Estimates, from a fitted model

ML-estimated Debye temperature [K]
BiSc3Se6 244
CeAlSi0.9Ge0.1 401
Cr0.86Fe1.14P 568
TlAl0.5Ga0.5Te2 148
H2Os 422
Sr0.97Ca0.03Cr2As2 257
Rb2Zr3TeSe6 200
Ho2MnFeO6 437